Estimates, from a fitted model

For each compound: ML-estimated C_12 [GPa]; ML-estimated Debye temperature [K]; ML-estimated highest phonon frequency [cm⁻¹]
Co23B5.76Ni0.24 (Fm-3m) is 166 472 555
VPd is 78 398 257
Ge3P4 (P6_3/m) is 30.9 348 410
ZrB6 (Pm-3m) is 43.6 729 1249
Al0.3Ga0.7P is 60 457 435
Pd0.97Zn0.03 is 164 277 219
Sr2RuS4 is 48.4 269 411
Y5C4 is 56 347 594
Mn3CoSi9Ni7 is 113 525 453
K7Tl2F13 is 21.2 238 450
Ni2CO4 is 104 576 1435
Mn0.02Cd0.98H2O2 is 50 314 3489
yttrium(III) selenide (Y2Se3) (R-3m) is 28.5 239 213
Te1.94Mo3Sb5.06 is 71 287 260
EuNb2Ge4C6 is 84 420 925
CaHoI5 is 7.7 121 194
Ti0.94Cr0.06C0.91 is 118 897 643
Ti3B is 89 527 585
CrFeCoC6O8 is 43.6 390 1767
I2TeBr6 is 7.5 105 257
Eu0.99Gd0.01 is 11.7 117 98.7
Ag0.95Pt0.05 (Fm-3m) is 93 231 181
Tb3Co5O12 is 131 506 708
Ba1.75Sr5.25I2F12 is 32.0 273 396
In0.9Cd0.1 is 34.0 116 116
Zr0.94Ti0.06C is 102 710 543
Al0.48Pt3.52 is 220 249 244
Ti0.4Sn0.6O2 is 171 623 804
Hf3Sb7 (Im-3m) is 60 249 187
TmSnIr (P-62m) is 96 244 215
Li2Mn2GaAs3 is 34.4 278 344
erbium hafnate (Er2Hf2O7) is 104 458 796